README: all listed values are machine-learned estimates of what the stated method would give and should not be cited as calculations or measurements. Some random noise has been added.

Result for Os (0001) on PtCoO2 (01-12) with 5.8 fluorine atoms per square nanometre where the two meet (remark: this method has passed no lab check, and failed one on pairs that react), ML-predicted r2SCAN+rVV10 level, interfacial work of separation (both surfaces relaxed, impurity retained by the one that binds it more strongly): 1.4 J/m2.
Q: What is the ML-predicted r2SCAN+rVV10 relaxed work of separation for Sn (100) on VN (001) with carbon at a coverage of 0.62 ML between them (remark: this method has passed no lab check, and failed one on pairs that react)? A: 1.1 J/m2.
Density functional theory with ML-predicted r2SCAN+rVV10 puts the relaxed separation work for the Bi (0001)/Ta2C (01-12) interface after the addition of an amount of carbon equivalent to 0.38 ML (remark: this method has passed no lab check, and failed one on pairs that react) at 1.5 J/m2.
The ML-predicted r2SCAN meta-GGA prediction for the film-substrate work of separation (including relaxation, with the impurity remaining on the surface where it is more stable) of the Bi (0001)/GaN (10-10) stack with 9.9 atoms of hydrogen per square nanometre between the layers (remark: not checked against measurements) is about 0.04 J/m2.
Going by ML-predicted r2SCAN+rVV10, the relaxed film-substrate work of separation for the Ir (001)/Y2O3 (110) boundary decorated with 1/3 ML of chromium (remark: this method failed a lab check: a work of adhesion's change between two substrates) should be 1.91 J/m2.
